Machine-learning estimates, not calculations

Crystal, Functional, Separation work [J/m²]
F-43m GaAs(110) on Pm-3m CsPbBr3(110), surrogate r2SCAN+rVV10, 0.44